Estimated by a model fitted to DFT

ML-r2SCAN+rVV10 run on Co2FeAl(110) grown on PrHg(100) finished: work of separation = 3.16 J/m²
ML-r2SCAN+rVV10 run on NiSb(10-10) grown on Ca2Sn(100) (remark: this method failed a lab check: work of separation) finished: work of separation = 1.52 J/m²